Rough figures, taken from calculations and perturbed at random

Crystal, Symmetry, System, Method, Remark, Result
bixbyite In2O3, Ia-3, N on O's site next to W on In's site, approximate HSE06, -, (4+/2+) CTL below the CBM 2.23 eV
o-hafnium oxide, No. 29, O-site C neighboring Hf-site Si, approximate HSE06, some electrons of C_O–Si_Hf(-4) may be the host's own, (2-/4-) CTL below the CBM 0.2 eV
θ-alumina, -, O-site N neighboring O-site N, approximate HSE06, -, (0/2-) CTL below the CBM 2.41 eV
low quartz (silica), -, O-site C neighboring Si-site Ge, approximate HSE06, C_O–Ge_Si can rearrange into a lower defect, (-/2-) CTL below the CBM 2.16 eV
wurtzite gallium nitride, -, N-site C neighboring Ga-site Mg, approximate HSE06, -, (2+/-) CTL below the CBM 2.24 eV
monoclinic gallium oxide, -, Ga-site Be neighboring O-site C, approximate HSE06, Be_Ga–C_O(+5) has rearranged away from the named sites; Be_Ga–C_O(+5) may not be converged, (5+/3+) CTL below the CBM 1.94 eV
wurtzite BeO, P63mc, Be vacancy, approximate HSE06, -, (+/0) CTL below the CBM 8.56 eV
rhombohedral LaAlO3, R-3c, N on O's site next to a vacancy of O, approximate HSE06, -, (2+/+) CTL below the CBM 4.16 eV